Ba5Bi3 (space group P63/mcm) by ML-r²SCAN+rVV10 → bulk modulus 25 GPa
tetragonal MgSiN₂ (space group I4̄2d, No. 122) by ML-DFT (r2SCAN) → electronic permittivity 4.1
Al₂O₃–La₂O₃ glass (82 mol% Al₂O₃, 18 mol% La₂O₃) by ML-r²SCAN+rVV10 (remark: a learned potential made the glass) → density 3.9 g/cm³
amorphous Sb44As6Se32Te18 by ML-r²SCAN with HSE06's shift (remark: a learned potential made the glass; this method failed a lab check) → predicted Tauc gap 0.8 eV